Predictions of a model fitted to DFT for materials that may not exist (not calculations).

According to ML-r2SCAN meta-GGA, SrPbU2O8 (No. 166) has a magnetic energy difference ΔE = E_other − E_FM (lowest-energy other order) of -1 meV per magnetic atom.

According to ML-r2SCAN meta-GGA, Ba17Mg3In5Co8Cu2Au9 (No. 5) has a magnetic energy difference ΔE = E_other − E_FM (lowest-energy other order) of -9 meV per magnetic atom.

According to ML-r²SCAN+rVV10, Sc5Ir3 (No. 193) has a magnetic energy difference ΔE = E_other − E_FM (lowest-energy other order) of 2 meV per magnetic atom.

At the ML-r2SCAN meta-GGA level, Hf6NiTa2 (No. 189) shows a magnetic energy difference ΔE = E_other − E_FM (lowest-energy other order) of -1 meV per magnetic atom.

At the ML-r²SCAN+U level, CoPtGa2O6 (No. 15) shows a magnetic energy difference ΔE = E_other − E_FM (lowest-energy other order) of -3 meV per magnetic atom.

At the ML-r2SCAN meta-GGA level, Y2MgNiPbO7 (No. 91) shows a magnetic energy difference ΔE = E_other − E_FM (lowest-energy other order) of -4 meV per magnetic atom.

At the ML-r²SCAN+rVV10 level, CeZn8CdP17 (No. 166) shows a magnetic energy difference ΔE = E_other − E_FM (lowest-energy other order) of -3 meV per magnetic atom.

At the ML-r2SCAN meta-GGA level, BaSrLuMoO6 (Cm) shows a magnetic energy difference ΔE = E_other − E_FM (lowest-energy other order) of -4 meV per magnetic atom.

At the ML-r2SCAN meta-GGA level, Ag2Co2Pd12S7 (P-43m) shows a magnetic energy difference ΔE = E_other − E_FM (lowest-energy other order) of -6 meV per magnetic atom.

According to ML-r2SCAN meta-GGA, GdZr6NpO16 (No. 1) has a magnetic energy difference ΔE = E_other − E_FM (lowest-energy other order) of 0 meV per magnetic atom.

According to ML-DFT (PBEsol), Mn9FeGa8Zn18 (No. 12) has a magnetic energy difference ΔE = E_other − E_FM (lowest-energy other order) of 2 meV per magnetic atom.

At the ML-r2SCAN meta-GGA level, Mo2Ga2GeTi (Pmc21) shows a magnetic energy difference ΔE = E_other − E_FM (lowest-energy other order) of -1 meV per magnetic atom.